# Neural-network predictions for real and hypothetical materials

crystal, symmetry, theory, formation energy [eV per atom]
PuMo2Si2C, P4/mmm, ML-DFT-r2SCAN, -0.45
NiTi11O24, P-1, ML-r²SCAN+U, -3.09
MgAc5Mn6Te18, P1, ML-r²SCAN+rVV10, -1.10
BiWO4, Cmcm, ML-r²SCAN+U, -1.86